These calculated values have been blurred a little, so none is exact

approximate HSE06 predicts that the Sn–N complex (Sn_{Hf}–N_{i}) in monoclinic hafnium oxide [#14] (remark: N_i can rearrange into a lower defect) has a pair binding energy (isolated defects minus complex) for (Sn_{Hf}–N_{i})^{2+} formed from Sn_{Hf}^{0} + N_{i}^{2+} of 0.02 eV.